Surrogate-model predictions

zinc-blende GaAs [F-43m], first-neighbour pair formed by an extra C atom between lattice sites and interstitial Ga / surrogate HSE06 / energy lowering upon pairing, C_i(0) + Ga_i(+2) → C_i–Ga_i(+2): 1.29 eV
4H-SiC [P63mc], extra Fe atom between lattice sites in the first coordination shell of Sc at a site normally held by Si / surrogate HSE06 / binding energy (positive if they attract) (Sc_Si(-1) + Fe_i(+1) → Sc_Si–Fe_i(0)): 1 eV
β-Ga2O3 [C2/m], nearest-neighbor pair of a Cu_i interstitial and a hafnium atom occupying a gallium site / estimated HSE06 / binding energy (positive if they attract) (Fermi level at mid-gap): -0.28 eV
wurtzite GaN, B_Ga substitution paired with a Ni_Ga substitution / surrogate HSE06 / reaction energy gain for B_Ga(0) + Ni_Ga(0) → B_Ga–Ni_Ga(0): 0.18 eV